Approximate values from a learned model (not simulated directly).

[ML-r2SCAN+U+rVV10] tetragonal cesium molybdenum chloride (Cs3MoCl7) (P4/mbm): hole density-of-states effective mass = 5.9 m_0
[ML-r2SCAN+U+rVV10] GaBr3O4 (Imm2): hole density-of-states effective mass = 3.9 m_0
[ML-DFT-r2SCAN] trigonal Ba12SrZn3Ru8H36 (P-3m1): hole density-of-states effective mass = 9.0 m_0
[ML-DFT-r2SCAN] CuSc2InS4 (Cmcm): hole density-of-states effective mass = 0.68 m_0
[ML-r2SCAN+rVV10] cubic Mg3P2 (trimagnesium diphosphide) (Ia-3): hole density-of-states effective mass = 4.8 m_0
[ML-r2SCAN+rVV10] orthorhombic cesium thallium telluride (CsTlTe) (Pmmn): hole density-of-states effective mass = 1.72 m_0
[ML-r2SCAN+rVV10] AgSbS3 (R-3): hole density-of-states effective mass = 5.4 m_0
[ML-r2SCAN+rVV10] RbLiHgSe2 (I-4m2): hole density-of-states effective mass = 1.60 m_0
[ML-r2SCAN+rVV10] K3InSb2 (Ibam): hole density-of-states effective mass = 3.75 m_0
[ML-DFT-r2SCAN] orthorhombic strontium silver tin sulfide (SrAg2SnS4) (I222): hole density-of-states effective mass = 0.45 m_0
[ML-DFT-r2SCAN] monoclinic barium titanium tungsten oxide (BaTiWO6) (C2): hole density-of-states effective mass = 4.1 m_0
[ML-r2SCAN+rVV10] Rb3TiTlPbBr10 (P-1): hole density-of-states effective mass = 2.22 m_0